Surrogate-model predictions

formula & symmetry & case & method & migration barrier [eV] \\
\hline
zinc oxide & P6$_{3}$mc & vanadium interstitial migration, wurtzite, q=+5 & estimated DFT (r2SCAN) & 1.65 \\
titanium carbide & Fm$\bar{3}$m & Se–vacancy pair moving on the Ti sublattice, rock-salt & surrogate DFT (r2SCAN) & 5.25 \\
HZO & Pc & Mn interstitial migration, ordered ferroelectric, q=+1 & ML-estimated DFT (r2SCAN) & 2.09 \\
calcium fluoride & Fm$\bar{3}$m & Zr–vacancy pair moving on the Ca sublattice, fluorite-type, q=-2 & estimated DFT (r2SCAN) & 2.23 \\
silicon carbide & P6$_{3}$mc & Mo interstitial migration, 4H, q=+4 & ML-hybrid DFT (HSE06) & 2.49 \\
ZnSe & F-43m & W migration by the interstitial mechanism, zinc-blende, charge +3 & ML-predicted hybrid DFT (HSE06) & 1.33 \\
zinc sulfide & F$\bar{4}$3m & Al interstitial migration, zinc-blende, q=+3 & ML-predicted DFT (r2SCAN) & 1.55 \\
hafnium oxide & Pca2$_{1}$ & In interstitial migration, polar orthorhombic, q=+1 & ML-DFT (r2SCAN) & 1.63 \\